Formula & Symmetry & System & Functional & Remark & Result \\
\hline
tetragonal InAl3As4 & I41/a & Al self-interstitial & ML-r2SCAN+rVV10 with HSE06 band edges & further charges may be stable & (+/0) CTL above the VBM 2.0 eV \\
monoclinic MgP2O6 & C2/c & O vacancy, at the allowed chemical potentials that minimize its formation energy & ML-r2SCAN with HSE06 band edges & further charges may be stable & defect formation energy with E_F halfway between the VBM and CBM 1.1 eV \\
SrGeO3/LaAl0.75Sc0.25O3 interface (substrate: LaAlO3(001)) & - & - & an ML model of a dielectric-dependent hybrid+SOC & this method failed a lab check & conduction band lineup (LaAl0.75Sc0.25O3 measured from SrGeO3) 3.4 eV \\
cubic Ta(100)/hexagonal BN(0001), lattice match 2 & - & - & ML-r2SCAN+rVV10 with HSE06 band edges & this method failed a lab check & n-type Schottky barrier 1.8 eV \\
melt-quenched amorphous aluminum zirconium oxynitride (Al0.95Zr0.05O1.413N0.074) & - & - & ML-r2SCAN+rVV10 & a learned potential made the glass & formation energy relative to the pure elements -3.1 eV/atom \\
amorphous Hf0.8Ta0.2O2.1/4H-SiC interface & - & - & ML-r2SCAN with hybrid band edges & a learned potential made the glass; this method failed a lab check & electron injection barrier 0.7 eV \\
cubic Zn2Co3AlS8 & P-43m & (111) face & ML-DFT (r2SCAN) & - & surface energy γ 1.1 J m⁻² \\
AuAlBr3Cl & P1 & - & ML-r2SCAN+rVV10 & - & average electron effective mass 0.5 mₑ \\
hexagonal CdS(10-10)/rhombohedral RbHoS2(10-11) heterointerface & - & - & ML-r2SCAN+rVV10 with HSE06 band edges & 4f levels left out & valence band lineup (CdS measured from RbHoS2) -0.1 eV \\
tetragonal LiGd3Mo3GeO16 & P-4 & - & ML-HSE06, on the structure from r2SCAN & - & high-frequency dielectric constant 4.0 \\
KGaP2S7 & C2 & (31-1) surface & ML-r2SCAN+rVV10 & - & surface energy γ 0.3 J m⁻² \\
orthorhombic Sr2YTeSe5 & Cmc21 & - & ML-r2SCAN+rVV10 & - & free-carrier plasma frequency 2.8 eV \\
orthorhombic LiHF2 & Pnnm & (001) face, from the bulk band edges & ML-DFT (r2SCAN) & - & VBM depth below vacuum 9.2 eV \\
crystalline Au3Tl electrode on amorphous ZrO2, interfacial oxygen 2 nm⁻² & - & - & ML-DFT (r2SCAN) & a learned potential made the glass & work per unit area to separate the interface without relaxation 1.6 J m⁻² \\
tetragonal Co2MnS4 & P4122 & (110) face & ML-r2SCAN+D4 & - & surface energy γ 0.8 J m⁻² \\
MoSSe monolayer (Se side down) on an In(001) electrode & - & - & ML-r2SCAN+rVV10 & - & energy per unit area to separate the interface into unrelaxed slabs 0.4 J m⁻² \\
orthorhombic Y2Pt3Ga5 & Cmc21 & - & ML-DFT (r2SCAN) & - & free-carrier plasma frequency 3.6 eV \\
orthorhombic Sn3GeO8 & Immm & Ga dopant on a Ge site & an ML model of the study of a defect (r2SCAN, against HSE06's band edges) & further charges may be stable & defect formation enthalpy at mid-gap E_F under the growth conditions most favourable to the defect 1.2 eV \\
Ca2CdTeO6 & P21/c & - & ML-DFT (r2SCAN) & without LO-TO splitting & top zone-centre optical mode 718 cm⁻¹ \\
trigonal Tl2Te3 & P-3m1 & - & ML-hybrid DFT (HSE06) & - & estimated energy gap 0.0 eV \\
tetragonal MgF2(110)/orthorhombic GeSe(100) heterointerface & - & - & ML-r2SCAN+rVV10 with HSE06 band edges & - & valence band lineup (MgF2 measured from GeSe) -6.4 eV \\
GaP/InGaP (25% In) interface (substrate: GaAs(001)) & - & - & ML-HSE06+SOC & this method failed a lab check & valence band lineup (GaP measured from In0.25Ga0.75P) 0.1 eV \\
orthorhombic Na3VO4 & Pnma & - & ML-r2SCAN+rVV10 & - & average linear thermal expansivity at room temperature 20 ×10⁻⁶ K⁻¹ \\
triclinic Ca3Ta14Be3Cu6O44 & P-1 & - & ML-DD-r2SCANH with spin-orbit coupling & - & estimated energy gap 3.0 eV \\
melt-quenched amorphous Te0.91Se0.09 & - & - & an ML model of a learned potential & - & density (d) 5.8 g/cc \\
trigonal Pd3PTe5 & P31m & (10-10) face & an ML model of the study of adsorption in HSE06 (starting from r2SCAN+rVV10's structures) & - & HSE06-calculated oxygen adsorption energy ΔE_O 1.2 eV \\
tetragonal MgZrN2 & I41/amd & Li dopant on a Mg site & ML-r2SCAN with HSE06 band edges & further charges may be stable & (0/-) CTL above the VBM 0.0 eV \\
orthorhombic Bi3O2F5 & Pnma & - & ML-DFT (r2SCAN) & - & hole eff. mass 5 mₑ \\
monoclinic NaY2MgZrMoO9 & P21 & - & ML-DFT (r2SCAN) & - & static ε_r 24 \\
monoclinic Mg2Ge2AsP3 & C2 & (221) face & ML-DFT (r2SCAN) & - & VBM depth below vacuum 5.4 eV \\
triclinic Ca3BiO5 & P-1 & - & ML-hybrid DFT (HSE06) & - & estimated energy gap 1.6 eV \\
orthorhombic AgHgAlSe3 & C2221 & - & ML-r2SCAN+rVV10 & - & shear modulus G 15 GPa \\